Formula & Symmetry & Case & Method & Result \\
\hline
cerium hafnium oxide Ce$_{2}$HfO$_{6}$ & Immm & - & ML-r²SCAN & directionally averaged lattice thermal conductivity κ$_{l}$ at room temperature for a monoisotopic composition (Peierls–Boltzmann equation, r2SCAN) 7.5 W/m-K \\
Sr8Bi8O19 & P21/m & at 300 K & ML-r²SCAN & κ$_{lat}$ without phonon-isotope scattering 1.61 W/m-K \\
ordered WSe$_{1.5}$S$_{0.5}$ & R3m & at 300 K & ML-r²SCAN+rVV10 & κ$_{lat}$ without phonon-isotope scattering 58 W/m-K \\
Li3BiNi2O6 & R3m & at 300 K & ML-r²SCAN+U & κ$_{lat}$ without phonon-isotope scattering 4.6 W/m-K \\
Ba7Zn15B6N20 & Pm & at 300 K & ML-r²SCAN & κ$_{lat}$ without phonon-isotope scattering 2.25 W/m-K \\
Cu$_{6}$V$_{3}$Li$_{9}$Ge$_{2}$S$_{16}$ & C2/c & - & ML-r²SCAN & directionally averaged lattice thermal conductivity κ$_{l}$ at room temperature for a monoisotopic composition (Peierls–Boltzmann equation, r2SCAN) 1.25 W/m-K \\
Y3Si2O8Cl & C2/c & at 300 K & ML-r²SCAN & κ$_{lat}$ without phonon-isotope scattering 2.17 W/m-K \\
zinc tantalum fluoride ZnTaF$_{7}$ & I4cm & at 300 K & ML-r²SCAN & κ$_{lat}$ without phonon-isotope scattering 1.07 W/m-K \\
SrGe2Fe2O8 & P21 & at 300 K & ML-r²SCAN & κ$_{lat}$ without phonon-isotope scattering 2.00 W/m-K \\
VOF$_{3}$ & P2$_{1}$/c & at 300 K & ML-r²SCAN+rVV10 & κ$_{lat}$ without phonon-isotope scattering 1.42 W/m-K \\
Al$_{2}$MgSiAs$_{4}$ & I$\bar{4}$ & - & ML-r²SCAN+rVV10 & directionally averaged lattice thermal conductivity κ$_{l}$ at room temperature for a monoisotopic composition (Peierls–Boltzmann equation, r2SCAN) 33 W/m-K \\
BIrO$_{3}$ & P4$_{1}$ & temperature: 300 & ML-r²SCAN+rVV10 & directionally averaged lattice thermal conductivity κ$_{l}$ at room temperature for a monoisotopic composition (Peierls–Boltzmann equation, r2SCAN) 37 W/m-K \\
Tl3VSe2S2 & Fmm2 & at 300 K & ML-r²SCAN+rVV10 & κ$_{lat}$ without phonon-isotope scattering 0.313 W/m-K \\
indium chromium selenide InCr$_{5}$Se$_{8}$ & C2/m & - & ML-r²SCAN+rVV10 & directionally averaged lattice thermal conductivity κ$_{l}$ at room temperature for a monoisotopic composition (Peierls–Boltzmann equation, r2SCAN) 1.61 W/m-K \\
Pb$_{2}$UO$_{10}$V$_{2}$ & P$\bar{1}$ & - & ML-r²SCAN & directionally averaged lattice thermal conductivity κ$_{l}$ at room temperature for a monoisotopic composition (Peierls–Boltzmann equation, r2SCAN) 1.21 W/m-K \\
In3AlP4 & P-43m & temperature: 300 & ML-r²SCAN+rVV10 & directionally averaged lattice thermal conductivity κ$_{l}$ at room temperature for a monoisotopic composition (Peierls–Boltzmann equation, r2SCAN) 38 W/m-K \\